At the ML model of a learned potential level, amorphous silicon tantalum oxynitride (Si$_{0.65}$Ta$_{0.35}$O$_{1.374}$N$_{0.534}$) shows a density of 4.39 g/cm³. At the ML model of a learned potential level, amorphous Si41S59 shows a density of 1.79 g/cm³. According to an ML model of a learned potential, amorphous Se$_{0.88}$Si$_{0.12}$ has a density of 3.73 g/cm³. At the ML model of a learned potential level, amorphous S$_{0.6}$Se$_{0.21}$Sb$_{0.11}$Ga$_{0.08}$ shows a density of 3.32 g/cm³. At the ML model of a learned potential level, amorphous Se$_{0.34}$Te$_{0.27}$Ge$_{0.23}$As$_{0.16}$ shows a density of 4.65 g/cm³. At the ML model of a learned potential level, amorphous La$_{0.61}$Al$_{0.26}$Si$_{0.13}$O$_{1.57}$ shows a density of 5.10 g/cm³. At the ML model of a learned potential level, amorphous S$_{0.5}$Si$_{0.38}$As$_{0.12}$ shows a density of 2.06 g/cm³. According to an ML model of a learned potential, amorphous Si68La17Sc15 oxide has a density of 3.17 g/cm³. At the ML model of a learned potential level, amorphous silicon tantalum aluminum oxynitride (Si$_{0.61}$Ta$_{0.24}$Al$_{0.15}$O$_{1.513}$N$_{0.355}$) shows a density of 3.78 g/cm³. At the ML model of a learned potential level, amorphous Sb80La20 oxide shows a density of 4.83 g/cm³. At the ML model of a learned potential level, amorphous Si$_{0.62}$Ta$_{0.3}$Ti$_{0.08}$O$_{2.15}$ shows a density of 3.68 g/cm³. According to an ML model of a learned potential, amorphous aluminum silicon calcium oxynitride (Al$_{0.44}$Si$_{0.44}$Ca$_{0.12}$O$_{1.492}$N$_{0.112}$) has a density of 2.69 g/cm³.